Approximate values from a learned model for materials that may not exist (not simulated directly)

ML-r2SCAN+rVV10 and HSE06 run on cesium cobalt sulfide (Cs2CoS2) [Ibam] finished: static ε_r = 7.5
ML-r2SCAN+rVV10 with HSE06 band edges run on monolayer PbI2 on VS2 (remark: this method failed a lab check) finished: n-type Schottky barrier height = 1.37 eV